Machine-learning estimates, not calculations

Fm-3m SrO(100) on P63mc CdSe(11-20) by ML-estimated r2SCAN+rVV10 -> work of separation 0.47 J m⁻²
cubic NaCl(110)/orthorhombic HfGeTe4(010) by ML-estimated r2SCAN+rVV10 -> work of separation 0.23 J m⁻²
cubic TiIr3(110)/Heusler Co2FeSi(110) by ML-estimated r2SCAN+rVV10 -> work of separation 5.26 J m⁻²
Pnma GeSe(100) on R-3m Sr2NI(10-11) by ML-estimated r2SCAN+rVV10 -> work of separation 0.33 J m⁻²
Fm-3m SrO(100) on C2/m Zn2V2O7(110) by ML-estimated r2SCAN+rVV10 -> work of separation 0.59 J m⁻²
Pm-3m HfIr3(100) on P-31m SrSb2O6(10-12) by ML-estimated r2SCAN+rVV10 (remark: this method failed a lab check: work of separation) -> work of separation 3.1 J m⁻²
cubic V3Sb(111)/rhombohedral Cs2O(0001) by ML-estimated r2SCAN+rVV10 (remark: this method failed a lab check: work of separation) -> work of separation 0.43 J m⁻²
tetragonal PdHg(101)/cubic HoTe(100) by ML-estimated r2SCAN+rVV10 -> work of separation 1.67 J m⁻²
hexagonal MoC(10-10)/defect chalcopyrite ZnAl2Se4(001) by ML-estimated r2SCAN+rVV10 (remark: this method failed a lab check: work of separation) -> work of separation 0.96 J m⁻²
bcc V(110)/antiperovskite K3OI(110) by ML-estimated r2SCAN+rVV10 (remark: this method failed a lab check: work of separation) -> work of separation 0.37 J m⁻²
MAX-phase Zr2InN(0001)/rock-salt TbAs(100) by ML-estimated r2SCAN+rVV10 -> work of separation 2.63 J m⁻²
P6/mmm ScB2(11-20) on Immm Rb2PtS2(001) by ML-estimated r2SCAN+rVV10 (remark: this method failed a lab check: work of separation) -> work of separation 0.49 J m⁻²
rock-salt LaBi(100)/hexagonal InGaO3(10-12) by ML-estimated r2SCAN+rVV10 (remark: this method failed a lab check: work of separation) -> work of separation 1.32 J m⁻²
P63/mmc BN(0001) on R-3 MnTiO3(0001) by ML-estimated r2SCAN+rVV10 -> work of separation 0.47 J m⁻²
hexagonal PtSn(10-11)/hexagonal NbN(10-12) by ML-estimated r2SCAN+rVV10 -> work of separation 3.74 J m⁻²
monoclinic InTaO4(110)/cubic CuCl(110) by ML-estimated r2SCAN+rVV10 -> work of separation 0.72 J m⁻²
P-3m1 ZrTe2(0001) on P42/mnm Ti2N(110) by ML-estimated r2SCAN+rVV10 -> work of separation 2.09 J m⁻²
1T-PdTe2(0001)/orthorhombic Y3Ge4(001) by ML-estimated r2SCAN+rVV10 -> work of separation 1.39 J m⁻²
Ce(111)/O-terminated delafossite-structured PtCoO2(01−11) interface by ML-estimated r2SCAN+rVV10 (remark: this method has passed no lab check, and failed one on pairs that react) -> work of separation 4.1 J m⁻²
orthorhombic HfSi(210)/cubic In2O3(100) by ML-estimated r2SCAN+rVV10 (remark: this method failed a lab check: work of separation) -> work of separation 2.25 J m⁻²
hexagonal ZrB2(10-11)/trigonal TiS2(0001) by ML-estimated r2SCAN+rVV10 (remark: this method failed a lab check: work of separation) -> work of separation 1.7 J m⁻²
Au(001)/B-terminated aluminium diboride-structured ScB2(0001) interface by ML-estimated r2SCAN+rVV10 (remark: this method has passed no lab check, and failed one on pairs that react) -> work of separation 3.07 J m⁻²
Ca(111)/CuAl2-structured Ta2B(101) interface by ML-estimated r2SCAN+rVV10 (remark: this method has passed no lab check, and failed one on pairs that react) -> work of separation 2.3 J m⁻²
bcc Nb(110)/orthorhombic ZrSi(111) by ML-estimated r2SCAN+rVV10 -> work of separation 3.72 J m⁻²
Al(111) on CoSi2(110) (fluorite structure) by ML-estimated r2SCAN+rVV10 (remark: this method has passed no lab check, and failed one on pairs that react) -> work of separation 2.58 J m⁻²
Fm-3m Co2FeAl(100) on Fm-3m LaTe(100) by ML-estimated r2SCAN+rVV10 -> work of separation 2.38 J m⁻²
orthorhombic Ag3Sn(100)/orthorhombic InS(101) by ML-estimated r2SCAN+rVV10 (remark: this method failed a lab check: work of separation) -> work of separation 0.79 J m⁻²
orthorhombic PtGe2(101)/tetragonal ScVO4(100) by ML-estimated r2SCAN+rVV10 (remark: this method failed a lab check: work of separation) -> work of separation 0.76 J m⁻²
tetragonal Sn(101)/hexagonal Ti(10-10) by ML-estimated r2SCAN+rVV10 -> work of separation 3.05 J m⁻²
fcc Au(110)/tetragonal TiSb2(110) by ML-estimated r2SCAN+rVV10 -> work of separation 2.21 J m⁻²
TiSi2(111) (Fddd)/CsCl-type ThTe(100) by ML-estimated r2SCAN+rVV10 -> work of separation 3.45 J m⁻²
hexagonal VB2(10-12)/tetragonal PdHg(101) by ML-estimated r2SCAN+rVV10 -> work of separation 2.67 J m⁻²